Machine-learning estimates, not calculations

zinc-blende ZnS (space group F-43m), interstitial germanium diffusion, 1+ charge state / ML-estimated DFT (r2SCAN) / migration barrier 0.73 eV
low quartz (silica), copper interstitial neighboring a potassium interstitial / ML-estimated hybrid DFT (HSE06) / association energy (Cu_i^•• + K_i^• -> (Cu_i–K_i)^•••, energy released on pairing) -1.35 eV